* Fe0.47Ti0.35Mo0.18 metallic glass: ML-r2SCAN (remark: a learned potential made the glass) formation energy 0.10 eV atom⁻¹